Estimates, from a fitted model

For each compound: ML-estimated band gap [eV]; ML-estimated polycrystalline Young's modulus [GPa]; ML-estimated highest phonon frequency [cm⁻¹]; ML-estimated rigidity modulus [GPa]; ML-estimated thermal conductivity [W/(m K)]
Cu0.892Ga4.9527Al0.5503Se7.605: 2.0 63 369 24.4 2.19
InSIr: 1.0 154 350 61 7.9
CuTbOBr2: 3.1 47.8 517 18.9 1.05
SbSCl: 2.3 31.6 338 13.0 1.24
La0.1Pb0.9MnO3: 1.8 137 645 56 1.88
BaIn2Te4 (#82): 1.5 33.6 189 13.4 0.72
Sn2ZrS6: 1.8 55 351 22.4 3.34
Cs0.9K0.1Cl: 8.0 22.2 132 8.8 0.65
Zn2PCl: 2.7 58 359 21.6 3.04
Sr3In2O6: 3.2 115 642 43.1 2.82
SrCd0.8Zn0.2SiS4: 3.6 57 543 22.3 1.01
Bi1.5Cl2Co1.5LiO4: 2.3 60 745 23.5 1.54
K0.03Rb0.97DyO2: 5.3 131 486 52 2.98
InBi0.05Sb0.95: 0.16 53 179 21.5 6.1
ScPSe2O8 (Aem2): 5.4 73 1094 29.5 2.14
GdZn3(OH)6Cl3: 5.2 52 2318 20.4 1.50
Ba2KCu3S5: 0.57 54 401 21.4 0.73
YO0.56Se0.14H1.6: 2.8 138 1431 56 2.96
BaGeN2: 3.3 112 823 44.2 5.9
CsAlTe2: 2.8 15.7 355 6.2 1.03
As2MoO6 (P-62m): 2.5 61 975 25.5 2.56
Ti4Zn3CaO12: 3.1 247 778 97 2.44
Cu2CdMnS4: 1.4 58 359 21.5 2.80
Ga0.95In0.05S (R3m): 2.6 53 372 20.8 6.7
Al2Ag2Bi2Se3Cl8: 2.0 24.7 448 9.5 0.397
Ag6NS5I: 1.6 32.5 727 12.1 0.308
Cs2Cu3H4S3O6: 2.7 27.3 2162 10.5 0.90
Rb2NaHoCl6: 6.8 27.4 281 11.0 0.93
Na0.6Zn0.08Co0.92O2: 0.9 92 714 34.9 4.44
Cs2Ag2GeS4: 3.0 27.8 398 10.8 0.475
Na1.84Ag0.16Ta4O11 (#167): 4.0 171 923 67 2.72
ZrP1.88V0.12O7: 3.4 115 1290 44.1 4.93